Machine-learning estimates for known or invented materials.

Calculations on CuSnBr$_{3}$ in C2/m, no. 12 with ML-r2SCAN+rVV10 yield a mean lattice thermal conductivity with one isotope of each element at 300 K by the Boltzmann equation in r2SCAN of 0.52 W/(m K).